README: all listed values are machine-learned estimates of what the stated method would give and should not be cited as calculations or measurements. Some random noise has been added.

We consider the carbon-zinc pair (C(Ga)–Znᵢ) in gallium(III) arsenide, for which the surrogate HSE complex binding energy (neutral pair from neutral constituents, energy cost of separating the pair) is 1.50 eV.
Estimated pair binding energy for neutral defects (positive means attraction) for the Se-N pair (SeO–NO) in antiferrodistortive SrTiO3 (surrogate HSE): 0.1 eV.
Going by surrogate HSE, the binding energy of the complex (neutral defects, isolated defects minus complex) for Y on Sn's site next to interstitial S in rutile SnO2 (P42/mnm) should be about 0.90 eV.
System: Nb on In's site next to interstitial Pt in bixbyite In2O3 (Ia-3); functional: surrogate HSE; complex binding energy (positive = bound) for neutral defects: 0.7 eV.
Surrogate HSE puts the neutral-pair binding energy for the nearest-neighbour pair of As occupying one Se site and substitutional B on the W site in monolayer WSe2 at 1.35 eV.
Surrogate HSE binding energy (positive if they attract) (between neutral defects) for a Ge dopant on a W site adjacent to Cl in an interstitial position in tungstenite (tungsten(IV) sulfide) (P6_3/mmc): about 1.37 eV.
For a Sb–Nb defect pair (Sb$_{P}$–Nb$_{i}$) in ZB InP, the surrogate HSE pairing energy for neutral defects (energy cost of separating the pair) is 0.4 eV.
The surrogate HSE data give the E_b (neutral defects, > 0 is attractive) for a Zn_Si-Mn_i pair in zircon-type HfSiO4 as 6.8 eV.
In the surrogate HSE description of interstitial Co next to interstitial Pt in monoclinic ZrO2 (P21/c), the binding energy (positive if they attract) (between neutral defects) is about -0.27 eV.
Based on surrogate HSE, the binding energy of the complex (energy cost of separating the pair) for neutral defects for a Nb–Nb defect pair (Nb$_{\mathrm{i}}$–Nb$_{\mathrm{In}}$) in CuAu-I ordered InGaAs$_{2}$ (an ordered alloy) is estimated at 1.4 eV.
The short answer is that the surrogate HSE binding energy E$_b$ (neutral pair from neutral constituents, positive means attraction) for B on Zn's site next to interstitial B in zinc-blende ZnSe (F-43m) is 2.8 eV.
In the case of Zn on Ge's site next to interstitial O in rutile GeO2 (P42/mnm), the E_bind (isolated defects minus complex) for neutral pair from neutral constituents from surrogate HSE is about 0.97 eV.
What does surrogate HSE give for the pairing energy for neutral defects (energy released on pairing) of interstitial Mn next to interstitial Ta in zinc-blende ZnSe (F-43m)? 2.61 eV.
